ML-r²SCAN with HSE06 band edges predicts that the W5Si3/Si(001) metal-semiconductor junction (remark: this method failed a lab check) has an electron injection barrier of 0.59 eV. ML-r²SCAN+rVV10 predicts that ZnAlPSe (space group Pmn2_1, #31) (remark: without LO-TO splitting) has an ω_max(Γ) of 438 cm^-1. ML-r²SCAN+rVV10 gives C30H16CuN6O2 (space group P-1, #2) an electron effective mass m* of 9.5 m_e. ML-r2SCAN predicts that Co2RhIr (space group P4mm) has a predicted energy band gap of 0.00 eV. ML-HSE06 with spin–orbit coupling predicts that the interface of In0.4375Al0.0625Ga0.5P with GaP (substrate: In0.1875Ga0.8125P(110)) (remark: this method failed a lab check) has a valence band offset of In0.4375Al0.0625Ga0.5P with respect to GaP of 0.08 eV. ML-r2SCAN gives a (01-12) slab of SrCaAu4Zn2 (space group R-3m, #166) a surface energy per unit area of 0.78 J/m2. ML-HSE06 gives Mg4Ge2Te2SeCl6 (space group P1, #1) a predicted energy band gap of 2.16 eV. ML-r2SCAN predicts that a-SiO2/(Li,Rb)Ox/a-HfO2 (Li:Rb = 75:25 in the interlayer) (remark: a learned potential made the glass; this method failed a lab check; the HfO2 is largely crystalline) has a threshold voltage shift ΔVth of -1.323 V. ML-r²SCAN+rVV10 gives Mo(110) on Li2SiO3(100) (lithium metasilicate structure) (remark: this method failed a lab check) an interface separation energy of 0.68 J/m2. ML-LDA predicts that Zn4CdSe5 (space group I-4m2, #119) has a predicted energy band gap of 1.02 eV. ML-r²SCAN+rVV10 gives a Sn(100)/rutile-structured SnO2(100) stack (remark: this method failed a lab check) an interface separation energy of 0.80 J/m2. ML-r2SCAN gives ZnGeSbP (space group R3m, #160) a Drude plasma energy ħΩ_p of 1.03 eV. ML-r2SCAN gives LiMg2TaN3F (space group Amm2, #38) (remark: without LO-TO splitting) an ω_max(Γ) of 764 cm^-1. ML-r2SCAN predicts that MnNiH2 (space group I4/mmm, #139) has a predicted energy band gap of 0.00 eV. ML-HSE06 with spin–orbit coupling predicts that the interface of MgS0.8125Te0.1875 with In0.8125Al0.1875As0.25P0.75 (substrate: InP(001)) (remark: this method failed a lab check) has a valence band offset of MgS0.8125Te0.1875 with respect to In0.8125Al0.1875As0.25P0.75 of -0.97 eV. ML-r2SCAN predicts that Ti2Ir2Cu2GaAl (space group P-4m2, #115) has a Drude plasma energy ħΩ_p of 3.35 eV.